Estimated by a model fitted to DFT

At the ML-estimated r2SCAN level, diffusion of interstitial vanadium in 4H-silicon carbide (1+ charge state) shows a migration barrier of 3.11 eV. According to ML-predicted HSE06, the Ga_Mg-K_i pair in rock-salt MgO has a binding energy in the neutral charge state of 1.87 eV.